Estimated by a model fitted to DFT

{"formula": "film of fcc Rh(111) on rhombohedral RbHoS2(0001)", "xc": "estimated r²SCAN+rVV10", "remark": "this method failed a lab check: work of separation", "separation work [J/m²]": 0.41}
{"formula": "film of orthorhombic SrSnO3(001) on cubic PbS(110)", "xc": "estimated r²SCAN+rVV10", "separation work [J/m²]": 1.13}
{"formula": "film of tetragonal HgI2(001) on wurtz-stannite Cu2ZnSiS4(010)", "xc": "estimated r²SCAN+rVV10", "separation work [J/m²]": 0.25}
{"formula": "film of monoclinic NbSb2(20-1) on monoclinic Ga4GeO8(001)", "xc": "estimated r²SCAN+rVV10", "remark": "this method failed a lab check: work of separation", "separation work [J/m²]": 1.11}